| compound | space group | case | theory | IP [eV] |
|---|---|---|---|---|
| RbFeF3·2H2O(021) slab | P-1, #2 | from the bulk band edges | ML-r2SCAN+U | 4.34 |